Values estimated by a neural network for possibly hypothetical materials (not calculations):

[ML-r2SCAN+rVV10] cubic HfC(100)/antiferroelectric PbZrO₃(001) stack (remark: this method failed a lab check): separation work = 2.21 J/m²
[an ML model of the study of adsorption in HSE06+D4 (starting from r2SCAN+rVV10's structures)] NbRh₂(010) slab (#62): oxygen adsorption energy E_ads at the HSE06-D4 level = -1.45 eV